A fitted model's guesses for materials that may not exist (not first-principles results):

At the ML model of a dielectric-dependent hybrid + SOC level, β-Al0.5In0.5GaO3/β-AlIn0.25Ga0.75O3 on β-Al1.5Ga0.5O3(−201) (remark: this method failed a lab check) shows a valence-band offset (β-Al$_{0.5}$In$_{0.5}$GaO$_3$ minus β-AlIn$_{0.25}$Ga$_{0.75}$O$_3$) of 0.49 eV.

According to an ML model of a dielectric-dependent hybrid + SOC, the LaScO$_3$/LaAl$_x$Sc$_{1-x}$O$_3$ (x = 0.25) interface, pseudomorphic on SrSnO$_3$(001) (remark: this method failed a lab check) has a valence-band offset (LaScO$_3$ minus LaAl$_{0.25}$Sc$_{0.75}$O$_3$) of -0.04 eV.

According to an ML model of a dielectric-dependent hybrid + SOC, the PbHf$_x$Ti$_{1-x}$O$_3$ (x = 0.75)/KTaO$_3$ interface, pseudomorphic on Sr$_{0.5}$Ca$_{0.5}$HfO$_3$(001) (remark: this method failed a lab check) has a valence-band offset (PbHf$_{0.75}$Ti$_{0.25}$O$_3$ minus KTaO$_3$) of 0.86 eV.

At the ML model of a dielectric-dependent hybrid + SOC level, the KTaO$_3$/SrZrO$_3$ interface, pseudomorphic on LaScO$_3$(001) (remark: this method failed a lab check) shows a valence-band offset (KTaO$_3$ minus SrZrO$_3$) of 0.43 eV.

According to an ML model of a dielectric-dependent hybrid + SOC, the β-Al$_{1.25}$In$_{0.5}$Ga$_{0.25}$O$_3$/β-Al$_{0.25}$In$_{0.25}$Ga$_{1.5}$O$_3$ interface, pseudomorphic on β-Al$_{0.75}$In$_{0.5}$Ga$_{0.75}$O$_3$(010) (remark: this method failed a lab check) has a valence-band offset (β-Al$_{1.25}$In$_{0.5}$Ga$_{0.25}$O$_3$ minus β-Al$_{0.25}$In$_{0.25}$Ga$_{1.5}$O$_3$) of -0.20 eV.

At the ML model of a dielectric-dependent hybrid + SOC level, β-Al0.25Ga1.75O3/β-Ga2O3 on β-Al1.25Ga0.75O3(−201) (remark: this method failed a lab check) shows a valence-band offset (β-Al$_{0.25}$Ga$_{1.75}$O$_3$ minus β-Ga$_2$O$_3$) of -0.03 eV.

At the ML model of a dielectric-dependent hybrid + SOC level, the SrSnO$_3$/Ba$_{0.5}$Sr$_{0.5}$Zr$_{0.75}$Sn$_{0.25}$O$_3$ interface, pseudomorphic on La$_{0.5}$Bi$_{0.5}$In$_{0.5}$Y$_{0.5}$O$_3$(001) (remark: this method failed a lab check) shows a valence-band offset (SrSnO$_3$ minus Ba$_{0.5}$Sr$_{0.5}$Zr$_{0.75}$Sn$_{0.25}$O$_3$) of -0.07 eV.

At the ML model of a dielectric-dependent hybrid + SOC level, YLuO3/Ba0.5Pb0.5TiO3 on YLuO3(001) (remark: this method failed a lab check) shows a valence-band offset (YLuO$_3$ minus Ba$_{0.5}$Pb$_{0.5}$TiO$_3$) of -0.42 eV.

At the ML model of a dielectric-dependent hybrid + SOC level, the BaZrO$_3$/SrSnO$_3$ interface, pseudomorphic on NaNbO$_3$(001) (remark: this method failed a lab check) shows a valence-band offset (BaZrO$_3$ minus SrSnO$_3$) of 0.47 eV.

According to an ML model of a dielectric-dependent hybrid + SOC, β-In0.25Ga1.75O3/β-Al1.25In0.5Ga0.25O3 on β-Al0.25In0.25Ga1.5O3(010) (remark: this method failed a lab check) has a valence-band offset (β-In$_{0.25}$Ga$_{1.75}$O$_3$ minus β-Al$_{1.25}$In$_{0.5}$Ga$_{0.25}$O$_3$) of 0.12 eV.

At the ML model of a dielectric-dependent hybrid + SOC level, the β-(Al$_x$Ga$_{1-x}$)$_2$O$_3$ (x = 0.625)/β-Ga$_2$O$_3$ interface, pseudomorphic on β-Ga$_2$O$_3$(001) (remark: this method failed a lab check) shows a valence-band offset (β-Al$_{1.25}$Ga$_{0.75}$O$_3$ minus β-Ga$_2$O$_3$) of -0.18 eV.

At the ML model of a dielectric-dependent hybrid + SOC level, the Ba$_x$Sr$_{1-x}$TiO$_3$ (x = 0.5)/Sr$_x$Pb$_{1-x}$HfO$_3$ (x = 0.5) interface, pseudomorphic on Ba$_{0.5}$Sr$_{0.5}$HfO$_3$(001) (remark: this method failed a lab check) shows a valence-band offset (Ba$_{0.5}$Sr$_{0.5}$TiO$_3$ minus Sr$_{0.5}$Pb$_{0.5}$HfO$_3$) of -0.26 eV.

At the ML model of a dielectric-dependent hybrid + SOC level, the β-Al$_{0.25}$In$_{0.5}$Ga$_{1.25}$O$_3$/β-(Al$_x$Ga$_{1-x}$)$_2$O$_3$ (x = 0.375) interface, pseudomorphic on β-Al$_{0.25}$In$_{0.25}$Ga$_{1.5}$O$_3$($\bar{2}$01) (remark: this method failed a lab check) shows a valence-band offset (β-Al$_{0.25}$In$_{0.5}$Ga$_{1.25}$O$_3$ minus β-Al$_{0.75}$Ga$_{1.25}$O$_3$) of 0.38 eV.

At the ML model of a dielectric-dependent hybrid + SOC level, the PbZrO$_3$/La$_x$Bi$_{1-x}$InO$_3$ (x = 0.5) interface, pseudomorphic on PbHf$_{0.25}$Sn$_{0.75}$O$_3$(001) (remark: this method failed a lab check) shows a valence-band offset (PbZrO$_3$ minus La$_{0.5}$Bi$_{0.5}$InO$_3$) of 0.18 eV.

At the ML model of a dielectric-dependent hybrid + SOC level, the PbTiO$_3$/PbTi$_x$Ge$_{1-x}$O$_3$ (x = 0.25) interface, pseudomorphic on SrTiO$_3$(001) (remark: this method failed a lab check) shows a valence-band offset (PbTiO$_3$ minus PbTi$_{0.25}$Ge$_{0.75}$O$_3$) of 0.20 eV.

At the ML model of a dielectric-dependent hybrid + SOC level, the β-(In$_x$Ga$_{1-x}$)$_2$O$_3$ (x = 0.25)/β-Al$_x$In$_{1-x}$GaO$_3$ (x = 0.5) interface, pseudomorphic on β-Al$_{1.5}$Ga$_{0.5}$O$_3$(010) (remark: this method failed a lab check) shows a valence-band offset (β-In$_{0.5}$Ga$_{1.5}$O$_3$ minus β-Al$_{0.5}$In$_{0.5}$GaO$_3$) of -0.17 eV.

According to an ML model of a dielectric-dependent hybrid + SOC, the SrHfO$_3$/Ba$_x$Sr$_{1-x}$TiO$_3$ (x = 0.5) interface, pseudomorphic on LSAT(001) (remark: this method failed a lab check) has a valence-band offset (SrHfO$_3$ minus Ba$_{0.5}$Sr$_{0.5}$TiO$_3$) of -0.69 eV.

According to an ML model of a dielectric-dependent hybrid + SOC, KTa0.5Sb0.5O3/AgTa0.25Sb0.75O3 on BaTiO3(001) (remark: this method failed a lab check) has a valence-band offset (KTa$_{0.5}$Sb$_{0.5}$O$_3$ minus AgTa$_{0.25}$Sb$_{0.75}$O$_3$) of -0.96 eV.

According to an ML model of a dielectric-dependent hybrid + SOC, the NaSbO$_3$/Ba$_{0.5}$Ca$_{0.5}$Sn$_{0.25}$Ge$_{0.75}$O$_3$ interface, pseudomorphic on SrTiO$_3$(001) (remark: this method failed a lab check) has a valence-band offset (NaSbO$_3$ minus Ba$_{0.5}$Ca$_{0.5}$Sn$_{0.25}$Ge$_{0.75}$O$_3$) of -0.70 eV.

According to an ML model of a dielectric-dependent hybrid + SOC, the KNbO$_3$/Ba$_{0.5}$Ca$_{0.5}$Zr$_{0.25}$Hf$_{0.75}$O$_3$ interface, pseudomorphic on Ba$_{0.5}$Pb$_{0.5}$TiO$_3$(001) (remark: this method failed a lab check) has a valence-band offset (KNbO$_3$ minus Ba$_{0.5}$Ca$_{0.5}$Zr$_{0.25}$Hf$_{0.75}$O$_3$) of 0.38 eV.

According to an ML model of a dielectric-dependent hybrid + SOC, LaScO3/K0.5Na0.5Ta0.25Nb0.75O3 on LaScO3(001) (remark: this method failed a lab check) has a valence-band offset (LaScO$_3$ minus K$_{0.5}$Na$_{0.5}$Ta$_{0.25}$Nb$_{0.75}$O$_3$) of -0.26 eV.

According to an ML model of a dielectric-dependent hybrid + SOC, the CaZrO$_3$/Ba$_{0.5}$Sr$_{0.5}$Zr$_{0.25}$Sn$_{0.75}$O$_3$ interface, pseudomorphic on KTa$_{0.5}$Nb$_{0.5}$O$_3$(001) (remark: this method failed a lab check) has a valence-band offset (CaZrO$_3$ minus Ba$_{0.5}$Sr$_{0.5}$Zr$_{0.25}$Sn$_{0.75}$O$_3$) of 0.22 eV.

At the ML model of a dielectric-dependent hybrid + SOC level, the Ca$_{0.5}$Pb$_{0.5}$Zr$_{0.5}$Sn$_{0.5}$O$_3$/PbSn$_x$Ti$_{1-x}$O$_3$ (x = 0.5) interface, pseudomorphic on KTaO$_3$(001) (remark: this method failed a lab check) shows a valence-band offset (Ca$_{0.5}$Pb$_{0.5}$Zr$_{0.5}$Sn$_{0.5}$O$_3$ minus PbSn$_{0.5}$Ti$_{0.5}$O$_3$) of 0.04 eV.

According to an ML model of a dielectric-dependent hybrid + SOC, the LaAl$_x$Y$_{1-x}$O$_3$ (x = 0.5)/NaTaO$_3$ interface, pseudomorphic on PbSnO$_3$(001) (remark: this method failed a lab check) has a valence-band offset (LaAl$_{0.5}$Y$_{0.5}$O$_3$ minus NaTaO$_3$) of -0.15 eV.